Output of a DFT surrogate for known or invented materials (not first-principles results):

Ra vacancy diffusion in Ra$_3$(BH$_4$)$_3$(BO$_3$) (space group C2/m) (ion charge: 2, path: the easiest) was studied in ML-HSE06 on a learned potential's paths, where its migration barrier equals 1.18 eV.
amorphous Ge46Te54 was studied in ML-HSE (remark: a learned potential made the glass), where its estimated band gap (tail states excluded) equals 1.20 eV.
YHf$_{15}$Ti$_{16}$Mn$_{16}$ (space group P$\bar{3}$m1) was studied in ML-r²SCAN, where its bulk modulus K equals 93 GPa.
Te on Mg's site in Li2Mg2SiTe (space group R-3m) was studied in ML-DD-RSH-CAM (remark: further charges may be stable), where its acceptor ionization energy (0/1-) equals 0.96 eV.
A (10$\bar{1}$1)-oriented surface of LiSr$_3$PtO$_6$ (space group R$\bar{3}$c) was studied in ML-r²SCAN, where its γ$_{surf}$ equals 1.05 J m⁻².
A (103)-oriented surface of HfZrAg$_3$ (space group P4/nmm) was studied in ML-r²SCAN, where its work function φ equals 4.12 eV.
a Re/Si (111) Schottky junction was studied in ML-r²SCAN, where its specific interface energy γ$_i$ equals 0.86 J m⁻².
Within ML-r2SCAN+rVV10, C$_{20}$H$_{14}$MgO$_{10}$ (space group P$\bar{1}$) is found to have a m$_h$* of 9.9 m_0.
Within ML-r²SCAN, BaAl$_2$HfO$_6$ (space group C2) (remark: without LO-TO splitting) is found to have a top zone-centre optical mode of 863 cm⁻¹.
Interstitial In in ZnScInS$_3$ (space group Cmcm) was studied in ML-HSE (remark: further charges may be stable), where its (1+/0) donor level above the valence band equals 1.78 eV.
A (11$\bar{1}$)-oriented surface of Tc$_3$HSe$_4$ (space group P$\bar{1}$) was studied in ML-r2SCAN+rVV10, where its ionization energy equals 5.48 eV.
Within ML-HSE, a vacancy on the O sublattice in Gd$_3$Ga$_3$BiSbO$_{14}$ (space group Cmcm) (remark: further charges may be stable) is found to have a (1+/0) donor level above the valence band of 1.76 eV.